Neural-network predictions for materials that may not exist (not first-principles results)

ordered TmSi4.5Sn2.5Ni2 (space group P21/c) / ML-r2SCAN meta-GGA / G-modulus: 52 GPa
(116)-oriented YPd4Ge surface (space group I4/mmm) / ML-RPBE / E_ads(H) from RPBE: -0.40 eV